Machine-learning estimates, not calculations

Crystal  Theory  Remark  W$_{sep}$ [J/m^2]
Pmmn RuB2(100) on R-3m RbDyS2(10-14)  ML-estimated r2SCAN+rVV10  this method failed a lab check: work of separation  1.5
monoclinic CuAl(001)/cubic ZnFe$_2$O$_4$(100)  ML-estimated r2SCAN+rVV10  this method failed a lab check: work of separation  2.5
Fddd BaAu2P4(001) on R-3c InF3(01-12)  ML-estimated r2SCAN+rVV10  -  0.9
cubic Pd$_3$Sn(111)/tetragonal PbTiO$_3$(100)  ML-estimated r2SCAN+rVV10  this method failed a lab check: work of separation  1
bcc W(111)/fcc Rh(111)  ML-estimated r2SCAN+rVV10  -  5.3
cubic K$_2$PdCl$_6$(111)/hexagonal BN(0001)  ML-estimated r2SCAN+rVV10  -  0.3
hexagonal TiB$_2$(10$\bar{1}$2)/orthorhombic PtSi(100)  ML-estimated r2SCAN+rVV10  -  3.5
tetragonal FeNi(001)/tetragonal Ba$_2$OTe(001)  ML-estimated r2SCAN+rVV10  this method failed a lab check: work of separation  0.6
orthorhombic W$_2$C(111)/hexagonal Hf(10$\bar{1}$0)  ML-estimated r2SCAN+rVV10  -  5
R-3m PdCoO2(0001) on P63/mmc Ho(10-11)  ML-estimated r2SCAN+rVV10  -  5.9
P42/m PdS(001) on Pa-3 ZnSe2(100)  ML-estimated r2SCAN+rVV10  -  0.7
orthorhombic Na$_2$PtO$_2$(001)/trigonal CaCd$_2$Sb$_2$(0001)  ML-estimated r2SCAN+rVV10  -  0.6
C15 YNi$_2$(111)/α-Ga(100)  ML-estimated r2SCAN+rVV10  -  3.3
β-YSF(10$\bar{1}$0)/cubic NaCl(110)  ML-estimated r2SCAN+rVV10  -  0.6
monoclinic MgV$_2$O$_6$(001)/cubic AlP(110)  ML-estimated r2SCAN+rVV10  -  0.7
pyrite-type PtAs$_2$(110)/SiC(110) (F$\bar{4}$3m)  ML-estimated r2SCAN+rVV10  -  3.1